tetragonal Cs2(SeH)Cl (No. 129) / ML-r2SCAN+rVV10 / mean electron mass: 0.47 m_e
GaVO4 (Pa-3), O vacancy / ML-DD-RSH-CAM (remark: further charges may be stable) / transition level above valence band (+1/0): 5.42 eV